A fitted model's guesses for known or invented materials:

ML-r2SCAN meta-GGA gives a (10-10)-oriented surface of NiPdPr (space group P-62m) a surface energy σ of 1.24 J/m^2.
ML-r2SCAN meta-GGA gives Cd4O3S (space group R3m) an isotopically pure average lattice thermal conductivity at 300 K (r2SCAN, BTE) of 5.3 W/mK.
ML-r2SCAN+rVV10 predicts that a tetragonal BaTiO3(110)/hexagonal MoS2(0001) junction (remark: this method failed a lab check) has a work of interfacial separation of 0.36 J/m^2.
ML-r2SCAN meta-GGA predicts that Au2Fe3In2Al6 (space group Pnnm) has a plasma energy of 2.46 eV.
ML-r2SCAN with HSE06 band edges predicts that Si(110) contacted by HfZn2, with Se segregation (remark: this method failed a lab check) has a barrier height ΦBn of 0.29 eV.
ML-revTPSS predicts that ThAgSn2 (space group P63/mcm) has a formation enthalpy of -0.36 eV per atom.
ML-r2SCAN meta-GGA gives huntite-type neodymium gallium borate a B0 of 192 GPa.
ML-RPBE predicts that the (103) surface of TaVMo (space group Imma) has an E_ads(H) from RPBE of -0.89 eV.
ML-r2SCAN+rVV10 predicts that ordered FrBr0.75Cl0.25 (space group P-1) has an effective mass of electrons of 0.35 m_e.
ML-r2SCAN meta-GGA predicts that Al3LaAu12 (space group Im-3m) has a shear modulus of 20.7 GPa.
ML-r2SCAN meta-GGA gives Ir7Ni3 (space group Amm2) a B0 of 320 GPa.
ML-r2SCAN meta-GGA gives AlCu in contact with a-HfO2 (remark: a learned potential made the glass; this method failed a lab check) an effective gate work function φm,eff of 3.57 eV.